Estimates for ideal, clean interfaces

a Fd-3m Y2Ti2O7(110)/Pnma Sr3SiO(100) stack was studied in estimated r2SCAN+rVV10, where its work of separation equals 1.2 J/m².
Fm-3m Pb(111) on P63/mmc Ti2AlC(0001) was studied in estimated r2SCAN+rVV10, where its work of separation equals 2.68 J/m².